Machine-learning estimates, not calculations

monoclinic ZrO2, substitutional Zn on the Zr sublattice next to a Li_i interstitial | surrogate HSE06 (remark: shallow levels aren't counted) | transition level above valence band (+2/+1) 0.27 eV
rutile SnO2 (space group P42/mnm), Ca-on-Sn substitution directly beside substitutional Sc on the Sn site | estimated HSE06 (remark: shallow levels aren't counted) | -1/-2 level, VBM-referenced 1.53 eV
monoclinic HfO2, complex of Ba in place of one Hf atom and P substituting for Hf | ML-HSE06 (remark: shallow levels aren't counted) | thermodynamic charge transition level (+2/+1) from the valence band 0.5 eV
wurtzite ZnO (space group P63mc), nearest-neighbour configuration of interstitial Co and Cu substituting for Zn | ML-estimated HSE06 (remark: shallow levels aren't counted) | position of the +2/+1 level above the VBM 1.19 eV